Estimates, from a fitted model

For each compound: ML-estimated transverse velocity [m/s]; ML-estimated enthalpy of formation [eV/atom]
CaMgSi1.88Ge0.12O6 4663 -3.28
MgSb 2271 -0.37
CaBrCl (calcium bromide chloride) 1957 -2.57
VGa2 3295 -0.21